Predictions of a model fitted to DFT for real and hypothetical materials (not first-principles results):

With an ML model of a learned potential, we obtain for amorphous Ge9Te42S49 a density of 4.1 g/cm³.
With ML-r²SCAN, we obtain for a TaRh₃/AlN(101̄0) Schottky junction an interface energy of 2.6 J/m².